{"compound": "In4SnSe7", "space_group": "Pmn21", "system": "In-site vacancy (V_In), in the growth that favours it most", "method": "ML-r²SCAN+rVV10 with HSE06 band edges", "remark": "further charges may be stable", "E_form (EF at midgap) [eV]": 1.40}
{"compound": "Ba2Nb2O7", "space_group": "Cmc21", "system": "substitutional Sr impurity at the Ba site (Sr_Ba), in the growth that favours it most", "method": "ML-r²SCAN with HSE06 band edges", "remark": "further charges may be stable", "E_form (EF at midgap) [eV]": 0.11}
{"compound": "Sc7AlSb8", "space_group": "F-43m", "system": "Al-on-Sc antisite (Al_Sc), in the growth that favours it most", "method": "ML-r²SCAN+rVV10 with HSE06 band edges", "remark": "further charges may be stable", "E_form (EF at midgap) [eV]": 0.28}
{"compound": "Ag2CuPSe4", "space_group": "I-4", "system": "Ga at an interstitial site (Ga_i)", "method": "an ML model of the study of a defect (r²SCAN, against HSE06's band edges)", "remark": "further charges may be stable", "energy of formation of the defect with the Fermi energy at the gap centre, in the growth limit that favours it [eV]": 2.60}
{"compound": "ordered Ga0.25Al0.75P", "space_group": "P-43m", "system": "substitutional Mg impurity at the Al site (Mg_Al)", "method": "an ML model of the study of a defect (r²SCAN, against HSE06's band edges)", "remark": "further charges may be stable", "energy of formation of the defect with the Fermi energy at the gap centre, in the growth limit that favours it [eV]": 0.67}
{"compound": "Ag8GeS6", "space_group": "Pna21", "system": "substitutional In impurity at the Ge site (In_Ge), in the growth that favours it most", "method": "ML-r²SCAN with HSE06 band edges", "remark": "further charges may be stable", "E_form (EF at midgap) [eV]": 0.53}
{"compound": "cadmium orthophosphate", "space_group": "P21/c", "system": "substitutional F impurity at the O site (F_O), in the growth that favours it most", "method": "ML-r²SCAN with HSE06 band edges", "remark": "further charges may be stable", "E_form (EF at midgap) [eV]": -0.41}
{"compound": "Cu3PSe2S2", "space_group": "Pmn21", "system": "substitutional As impurity at the Se site (As_Se)", "method": "an ML model of the study of a defect (r²SCAN, against HSE06's band edges)", "remark": "further charges may be stable", "energy of formation of the defect with the Fermi energy at the gap centre, in the growth limit that favours it [eV]": 0.82}
{"compound": "Ga2SiO5", "space_group": "Pnma", "system": "Ga self-interstitial (Ga_i), in the growth that favours it most", "method": "ML-r²SCAN with HSE06 band edges", "remark": "further charges may be stable", "E_form (EF at midgap) [eV]": 1.41}
{"compound": "CaCdTe2", "space_group": "Pmc21", "system": "Cd self-interstitial (Cd_i), in the growth that favours it most", "method": "ML-r²SCAN+rVV10 with HSE06 band edges", "remark": "further charges may be stable", "E_form (EF at midgap) [eV]": 1.11}
{"compound": "ZnSeO3", "space_group": "Pnma", "system": "Al on Zn's site", "method": "an ML model of the study of a defect (r²SCAN+rVV10, against HSE06's band edges, with one trapped carrier's self-interaction removed)", "remark": "further charges may be stable", "energy of formation of the defect with the Fermi energy at the gap centre, in the growth limit that favours it [eV]": 1.11}
{"compound": "LaBi3O6", "space_group": "R-3", "system": "La self-interstitial (La_i), in the growth that favours it most", "method": "ML-r²SCAN with HSE06 band edges", "remark": "further charges may be stable", "E_form (EF at midgap) [eV]": 2.42}
{"compound": "antiperovskite Sr3GeO", "space_group": "Pnma", "system": "Ti at an interstitial site (Ti_i), in the growth that favours it most", "method": "ML-r²SCAN+rVV10 with HSE06 band edges", "remark": "further charges may be stable", "E_form (EF at midgap) [eV]": 3.61}
{"compound": "BeSiAsP", "space_group": "P2/c", "system": "C at an interstitial site (C_i)", "method": "an ML model of the study of a defect (r²SCAN, against HSE06's band edges)", "remark": "further charges may be stable", "energy of formation of the defect with the Fermi energy at the gap centre, in the growth limit that favours it [eV]": 4.04}
{"compound": "yttrium niobate", "space_group": "P-1", "system": "Y self-interstitial (Y_i), in the growth that favours it most", "method": "ML-r²SCAN with HSE06 band edges", "remark": "further charges may be stable", "E_form (EF at midgap) [eV]": 1.38}
{"compound": "kesterite Ag2ZnSiSe4", "system": "substitutional Br impurity at the Se site (Br_Se), in the growth that favours it most", "method": "ML-r²SCAN with HSE06 band edges", "remark": "further charges may be stable", "E_form (EF at midgap) [eV]": 0.91}
{"compound": "Ag3SbSe4", "space_group": "Pmn21", "system": "substitutional Te impurity at the Sb site (Te_Sb), in the growth that favours it most", "method": "ML-r²SCAN+rVV10 with HSE06 band edges", "remark": "further charges may be stable", "E_form (EF at midgap) [eV]": 0.84}
{"compound": "MgCdSi2P4", "space_group": "I-4", "system": "substitutional Al impurity at the Si site (Al_Si)", "method": "an ML model of the study of a defect (r²SCAN, against HSE06's band edges)", "remark": "further charges may be stable", "energy of formation of the defect with the Fermi energy at the gap centre, in the growth limit that favours it [eV]": 0.57}
{"compound": "BaSiF6", "space_group": "R-3m", "system": "P on Si's site, in the growth that favours it most", "method": "ML-r²SCAN with HSE06 band edges", "remark": "further charges may be stable", "E_form (EF at midgap) [eV]": 0.45}
{"compound": "CaB2C2", "space_group": "#140", "system": "Cu substituting for B, at the allowed chemical potentials that minimize its formation energy", "method": "ML-r²SCAN with HSE06 band edges", "remark": "further charges may be stable", "E_form (EF at midgap) [eV]": 3.75}
{"compound": "ordered In0.5Ga0.5Sb", "space_group": "P-4m2", "system": "substitutional Fe impurity at the In site (Fe_In)", "method": "an ML model of the study of a defect (r²SCAN+rVV10, against HSE06's band edges)", "remark": "further charges may be stable", "energy of formation of the defect with the Fermi energy at the gap centre, in the growth limit that favours it [eV]": 1.14}
{"compound": "CaGe4O9", "space_group": "C2", "system": "substitutional Cl impurity at the O site (Cl_O), in the growth that favours it most", "method": "ML-r²SCAN with HSE06 band edges", "remark": "further charges may be stable", "E_form (EF at midgap) [eV]": 0.80}
{"compound": "Y2ScN3", "space_group": "P-3m1", "system": "Cl at an interstitial site (Cl_i)", "method": "an ML model of the study of a defect (r²SCAN, against HSE06's band edges)", "remark": "further charges may be stable", "energy of formation of the defect with the Fermi energy at the gap centre, in the growth limit that favours it [eV]": 5.99}
{"compound": "SnNbO4", "space_group": "Cm", "system": "Na at an interstitial site (Na_i)", "method": "an ML model of the study of a defect (r²SCAN, against HSE06's band edges)", "remark": "further charges may be stable", "energy of formation of the defect with the Fermi energy at the gap centre, in the growth limit that favours it [eV]": 0.87}
{"compound": "Mg5Se4O", "space_group": "Immm", "system": "Se-on-O antisite (Se_O), in the growth that favours it most", "method": "ML-r²SCAN with HSE06 band edges", "remark": "further charges may be stable", "E_form (EF at midgap) [eV]": 1.29}
{"compound": "AgScW2O8", "space_group": "P2/c", "system": "Sc-on-Ag antisite (Sc_Ag), in the growth that favours it most", "method": "ML-r²SCAN with HSE06 band edges", "remark": "further charges may be stable", "E_form (EF at midgap) [eV]": 0.97}
{"compound": "AgHg2AlS4", "space_group": "I-42m", "system": "substitutional Li impurity at the Hg site (Li_Hg), in the growth that favours it most", "method": "ML-r²SCAN with HSE06 band edges", "remark": "further charges may be stable", "E_form (EF at midgap) [eV]": 0.28}
{"compound": "Sr2HoSbO6", "space_group": "P21/c", "system": "Sr self-interstitial (Sr_i), in the growth that favours it most", "method": "ML-r²SCAN with HSE06 band edges", "remark": "further charges may be stable", "E_form (EF at midgap) [eV]": 4.63}
{"compound": "In2Al2As2O9", "space_group": "Pbam", "system": "N on As's site, in the growth that favours it most", "method": "ML-r²SCAN with HSE06 band edges", "remark": "further charges may be stable", "E_form (EF at midgap) [eV]": 4.37}
{"compound": "Ca5GeP2", "space_group": "C2", "system": "Ga on Ge's site, in the growth that favours it most", "method": "ML-r²SCAN+rVV10 with HSE06 band edges", "remark": "further charges may be stable", "E_form (EF at midgap) [eV]": 0.58}
{"compound": "dibarium trisilicate", "space_group": "P21/c", "system": "H at an interstitial site (H_i), in the growth that favours it most", "method": "ML-r²SCAN with HSE06 band edges", "remark": "further charges may be stable", "E_form (EF at midgap) [eV]": 1.03}
{"compound": "Ac3AlO6", "space_group": "Cmc21", "system": "Pd at an interstitial site (Pd_i)", "method": "an ML model of the study of a defect (r²SCAN, against HSE06's band edges)", "remark": "further charges may be stable", "energy of formation of the defect with the Fermi energy at the gap centre, in the growth limit that favours it [eV]": 2.95}